Rough figures, taken from calculations and perturbed at random

Calculations on the C_O-V_O complex in monoclinic ZrO2 with approximate HSE06 yield a binding energy at E_F = mid-gap of -0.25 eV.
With approximate r2SCAN, we obtain for interstitial H in fluorite-type NiSi2 (remark: The final single points moved r2SCAN's barrier by +0.24 eV, so it depends on the k-points, or on which electronic state a run finds) a rate-limiting migration barrier (in all three dimensions) of 0.42 eV.
Calculations on the C_S-O_S pair in bulk 2H-MoS2 with approximate HSE06 (remark: C_S–O_S(-1) has its parts in two layers; at or just beyond a band edge in HSE06) yield an energy of the -1/-2 transition above the valence band top of 1.5 eV.
Calculations on a nearest-neighbor pair of a fluorine atom at an interstitial site and a calcium vacancy in CaF2 (Fm-3m) with approximate HSE06 (remark: the host may rearrange around v_Ca–F_i(+1); the host may rearrange around v_Ca(+1); a lower state of v_Ca(+1) may be missing) yield a binding energy of the complex formed via v_Ca(+1) + F_i(0) → v_Ca–F_i(+1) of 0.38 eV.
Calculations on the 1NN complex of a single Sn atom replacing Ga with the Al-on-Zn substitution in InGaZnO4 (P2/m) (an ordered alloy) with approximate HSE06 yield a binding energy at E_F = mid-gap of -0.34 eV.
With approximate HSE06, we obtain for the Si_In-Zr_In complex in bixbyite In2O3 (Ia-3) a binding energy when E_F lies at mid-gap of 0.01 eV.
With approximate HSE06, we obtain for the N_O-Si_Hf complex in o-HfO2 (Pca21) (remark: N_O–Si_Hf(+5) has rearranged away from the named sites; N_O–Si_Hf(+5) may not be converged; N_O–Si_Hf(+4) has rearranged away from the named sites) a E(+5/+4) − E_VBM of 0.97 eV.
Calculations on the F_O-V_Ti complex in rutile TiO2 with approximate HSE06 (remark: sensitive to the host's soft mode; F_O–v_Ti can rearrange into a lower defect) yield a binding energy at E_F = mid-gap of 0.32 eV.
With approximate HSE06, we obtain for mobile interstitial Na in charge state +1 in In0.5Ga0.5As, with In and Ga in alternate (001) planes (the real alloy is mostly random) a migration barrier (within the (0 0 1) plane) of 0.96 eV.
With approximate HSE06, we obtain for a S atom occupying an As site next to Se at an As site in cubic GaAs (remark: the host may rearrange around S_As–Se_As(0)) an association energy for S_As(+1) + Se_As(+1) + 2 e⁻ → S_As–Se_As(0) of -0.08 eV.
Calculations on migration of interstitial W in Y2O3 (Ia-3) (bixbyite, charge +6) with approximate r2SCAN (remark: In r2SCAN a form with the displaced host atom further from the guest, or the host further rearranged, lies up to 0.9 eV below the lowest compact form) yield a rate-limiting migration barrier (in all three dimensions) of 1.95 eV.
Calculations on a complex of the Si monovacancy and one Sb atom in place of a host Si atom at nearest-neighbour separation in diamond cubic Si (Fd-3m) with approximate HSE06 (remark: the host may rearrange around v_Si(-2)) yield a binding energy of the -2 complex of 1.63 eV.
Calculations on vacancy-mediated vanadium diffusion on the Ti sublattice in Ti (No. 194) (hcp) with approximate DFT-r2SCAN (remark: The search reached its limit of time before it had tried every likely hop, so a lower path is likelier than usual) yield a migration barrier (in all three dimensions) of 0.53 eV.
With approximate HSE06, we obtain for potassium substituting for tin next to substitutional yttrium on the tin sublattice in litharge-type SnO a pair binding energy at total charge 0 of -0.02 eV.
With approximate HSE06, we obtain for Si at a Hf site in hafnon, HfSiO4 a transition level above valence band (-1/-2) of 5.3 eV.
Calculations on a nearest-neighbor pair of a vacancy on the Zn site and an In_Zn substitution in sphalerite ZnSe with approximate HSE06 (remark: the host may rearrange around In_Zn–v_Zn(+1)) yield a transition level above valence band (+1/0) of -0.18 eV.
With approximate HSE06, we obtain for a single S atom replacing Ge immediately neighbouring a single Sb atom replacing Ge in diamond-cubic Ge (Fd-3m) a binding energy associated with S_Ge(0) + Sb_Ge(+1) → S_Ge–Sb_Ge(+1) of 0.89 eV.
With approximate HSE06, we obtain for Ta_int in the +1 charge state in zinc-blende BAs a migration barrier (in all three dimensions) of 3.18 eV.
Calculations on a nearest-neighbor pair of the N vacancy and a Hf atom occupying an Al site in wurtzite AlN (P63mc) with approximate HSE06 yield a transition level above valence band (-1/-2) of 5.03 eV.
With approximate HSE06, we obtain for titanium on the silicon site paired with an extra, interstitial oxygen atom in 4H-SiC (P63mc) a +1/0 thermodynamic level (from VBM) of 0.02 eV.
Calculations on P on Si's site next to a vacancy of O in α-quartz SiO2 with approximate HSE06 yield a binding energy (positive if they attract) (P_Si(0) + v_O(0) → P_Si–v_O(0)) of 1.63 eV.
Calculations on the Ga_Al-Y_Al complex in α-Al2O3 with approximate HSE06 yield an equilibrium binding energy at the valence band's top of -0.3 eV.
Calculations on the Na_Cd-V_Cd complex in zinc-blende CdTe with approximate HSE06 yield a fixed-charge binding energy (q = -1) of 0.56 eV.
With approximate r2SCAN, we obtain for Cu_int in charge state +2 in bixbyite Sc2O3 (unpaired electrons: 1) a migration energy (in all three dimensions) of 0.45 eV.
With approximate HSE06, we obtain for the S_P-Zn_Ga pair in zinc-blende GaP (F-43m) a binding energy (Fermi level at mid-gap) of 0.77 eV.
With approximate HSE06, we obtain for In_i with charge +3 in GeO2 (P42/mnm) (rutile) (remark: In r2SCAN a form with the displaced host atom further from the guest, or the host further rearranged, lies up to 0.5 eV below the lowest compact form) a migration barrier (along [0 0 1]) of 0.9 eV.
Calculations on the F_i defect with Sc at a site normally held by Ga as its nearest neighbour in wurtzite GaN with approximate HSE06 (remark: Sc_Ga–F_i(+1) can rearrange into a lower defect; Sc_Ga–F_i can rearrange into a lower defect; the host may rearrange around Sc_Ga–F_i(+1); F_i can rearrange into a lower defect) yield an association energy for Sc_Ga(0) + F_i(+1) → Sc_Ga–F_i(+1) of 0.32 eV.
With approximate HSE06, we obtain for C on N's site next to Mg on B's site in h-BN (P63/mmc) (remark: C_N–Mg_B(-2) has rearranged away from the named sites) a binding energy (positive if they attract) (C_N(-1) + Mg_B(-1) → C_N–Mg_B(-2)) of 0.45 eV.
With approximate HSE06, we obtain for a complex of a vacant O site and a vacancy on the O sublattice at nearest-neighbour separation in wurtzite BeO (remark: v_O–v_O(-4) may not be converged; some electrons of v_O(-4) may be the host's own; v_O(-4) has rearranged away from the named sites; v_O(-4) may not be converged; the host may rearrange around v_O(-4)) a binding energy when E_F lies at the conduction band's bottom of -2.57 eV.
Calculations on the Mo_W-V_Se pair in 2H-WSe2 with approximate HSE06 yield a binding energy, neutral complex from neutral partners of 0.29 eV.
With approximate HSE06, we obtain for a carbon atom at an interstitial site beside arsenic in place of one carbon atom in diamond (C) an energy lowering upon pairing, As_C(+1) + C_i(+1) → As_C–C_i(+2) of -0.08 eV.
Calculations on the +4 state of mobile interstitial Zr in MgO (Fm-3m) (rock-salt) with approximate r2SCAN (remark: 1 of the search's elastic bands or relaxations gave no result, which could hide a lower path; r2SCAN's barrier changed by -0.43 eV from the smaller supercell to the larger, so it may not be converged in the cell's size) yield an energy barrier for diffusion (excluding formation) (in all three dimensions) of 4.11 eV.